amorphous SiO2/HfO2 with an oxide layer of 75% Mo and 25% W was studied in ML-r2SCAN meta-GGA (remark: a learned potential made the glass; this method failed a lab check; the HfO2 is largely crystalline), where its threshold shift equals -0.22 V.
SiO₂/HfO₂ (amorphous, oxide dipole layer with Ge/Y = 50/50, Ge + Y dose: 3.6×10¹⁴ atoms/cm²) was studied in ML-r2SCAN meta-GGA (remark: a learned potential made the glass; this method failed a lab check; the HfO2 is largely crystalline), where its threshold shift equals -0.19 V.
Within ML-r2SCAN meta-GGA, amorphous SiO₂/HfO₂ with a mixed-oxide dipole layer (75% Ag, 25% Ce) (remark: a learned potential made the glass; this method failed a lab check; the HfO2 is largely crystalline) is found to have a threshold shift of -0.78 V.
amorphous SiO2/HfO2 with an oxide layer of 75% Sm and 25% Al was studied in ML-r2SCAN meta-GGA (remark: a learned potential made the glass; this method failed a lab check; the HfO2 is largely crystalline), where its threshold shift equals -0.39 V.
Within ML-r2SCAN meta-GGA, amorphous SiO₂/HfO₂ with a mixed-oxide dipole layer (75% Ca, 25% Lu) (remark: a learned potential made the glass; this method failed a lab check; the HfO2 is largely crystalline) is found to have a threshold shift of -0.74 V.
amorphous SiO₂/HfO₂ with a mixed-oxide dipole layer (50% Sm, 50% W) was studied in ML-r2SCAN meta-GGA (remark: a learned potential made the glass; this method failed a lab check; the HfO2 is largely crystalline), where its threshold shift equals -0.30 V.
Within ML-r2SCAN meta-GGA, amorphous SiO₂/HfO₂ with a mixed-oxide dipole layer (50% Ac, 50% Ti) (remark: a learned potential made the glass; this method failed a lab check; the HfO2 is largely crystalline) is found to have a threshold shift of -0.38 V.
amorphous SiO₂/HfO₂ with a mixed-oxide dipole layer (75% Sn, 25% Ca) was studied in ML-r2SCAN meta-GGA (remark: a learned potential made the glass; this method failed a lab check; the HfO2 is largely crystalline), where its threshold shift equals -0.25 V.
Within ML-r2SCAN meta-GGA, amorphous SiO₂/HfO₂ with a mixed-oxide dipole layer (50% Ge, 50% Zr) (remark: a learned potential made the glass; this method failed a lab check; the HfO2 is largely crystalline) is found to have a threshold shift of -0.08 V.
Within ML-r2SCAN meta-GGA, amorphous SiO₂/HfO₂ with a mixed-oxide dipole layer (75% Cs, 25% Ce) (remark: a learned potential made the glass; this method failed a lab check; the HfO2 is largely crystalline) is found to have a threshold shift of -1.64 V.
amorphous SiO₂/HfO₂ with a mixed-oxide dipole layer (50% W, 50% Mg) was studied in ML-r2SCAN meta-GGA (remark: a learned potential made the glass; this method failed a lab check; the HfO2 is largely crystalline), where its threshold shift equals -0.21 V.
Within ML-r2SCAN meta-GGA, amorphous SiO2/HfO2 with an oxide layer of 50% Ce and 50% W (remark: a learned potential made the glass; this method failed a lab check; the HfO2 is largely crystalline) is found to have a threshold shift of -0.47 V.
Within ML-r2SCAN meta-GGA, amorphous SiO₂/HfO₂ with a mixed-oxide dipole layer (50% Cs, 50% Po) (remark: a learned potential made the glass; this method failed a lab check; the HfO2 is largely crystalline) is found to have a threshold shift of -1.61 V.
Within ML-r2SCAN meta-GGA, amorphous SiO₂/HfO₂ with a mixed-oxide dipole layer (50% Be, 50% Mo) (remark: a learned potential made the glass; this method failed a lab check; the HfO2 is largely crystalline) is found to have a threshold shift of -0.02 V.
amorphous SiO₂/HfO₂ with a mixed-oxide dipole layer (75% Lu, 25% La) was studied in ML-r2SCAN meta-GGA (remark: a learned potential made the glass; this method failed a lab check; the HfO2 is largely crystalline), where its threshold shift equals -0.35 V.
Within ML-r2SCAN meta-GGA, amorphous SiO₂/HfO₂ with a mixed-oxide dipole layer (75% Nd, 25% Na) (remark: a learned potential made the glass; this method failed a lab check; the HfO2 is largely crystalline) is found to have a threshold shift of -0.93 V.
amorphous SiO₂/HfO₂ with a mixed-oxide dipole layer (75% Ra, 25% Rb) was studied in ML-r2SCAN meta-GGA (remark: a learned potential made the glass; this method failed a lab check; the HfO2 is largely crystalline), where its threshold shift equals -1.47 V.
amorphous SiO₂/HfO₂ with a mixed-oxide dipole layer (50% Rb, 50% Th) was studied in ML-r2SCAN meta-GGA (remark: a learned potential made the glass; this method failed a lab check; the HfO2 is largely crystalline), where its threshold shift equals -1.20 V.
amorphous SiO₂/HfO₂ with a mixed-oxide dipole layer (50% Eu, 50% Sr) was studied in ML-r2SCAN meta-GGA (remark: a learned potential made the glass; this method failed a lab check; the HfO2 is largely crystalline), where its threshold shift equals -0.84 V.
amorphous SiO₂/HfO₂ with a mixed-oxide dipole layer (75% Th, 25% Ga) was studied in ML-r2SCAN meta-GGA (remark: a learned potential made the glass; this method failed a lab check; the HfO2 is largely crystalline), where its threshold shift equals -0.29 V.
Within ML-r2SCAN meta-GGA, amorphous SiO₂/HfO₂ with a mixed-oxide dipole layer (50% Al, 50% Nd) (remark: a learned potential made the glass; this method failed a lab check; the HfO2 is largely crystalline) is found to have a threshold shift of -0.31 V.
Within ML-r2SCAN meta-GGA, amorphous SiO₂/HfO₂ with a mixed-oxide dipole layer (50% Al, 50% B) (remark: a learned potential made the glass; this method failed a lab check; the HfO2 is largely crystalline) is found to have a threshold shift of 0.03 V.
Within ML-r2SCAN meta-GGA, amorphous SiO₂/HfO₂ with a mixed-oxide dipole layer (75% Cs, 25% Sr) (remark: a learned potential made the glass; this method failed a lab check; the HfO2 is largely crystalline) is found to have a threshold shift of -2.06 V.
amorphous SiO₂/HfO₂ with a mixed-oxide dipole layer (75% Nb, 25% Y) was studied in ML-r2SCAN meta-GGA (remark: a learned potential made the glass; this method failed a lab check; the HfO2 is largely crystalline), where its threshold shift equals -0.18 V.